A fitted model's guesses for real and hypothetical materials.

Task: estimate the ML-r²SCAN+rVV10 result for C8H10Cl3I3O4 (P1).
Answer: conduction-band density-of-states effective mass 8 m_e

Q: What does ML-r²SCAN+U give for Ca2BiVO6 (P21/c)?
A: The conduction-band density-of-states effective mass is 2.6 m_e.

Task: estimate the ML-r²SCAN+rVV10 result for Cs₂GeO₃ (No. 164).
Answer: conduction-band density-of-states effective mass 0.4 m_e

Task: estimate the ML-r²SCAN result for LaCN₂Br (No. 11).
Answer: conduction-band density-of-states effective mass 6 m_e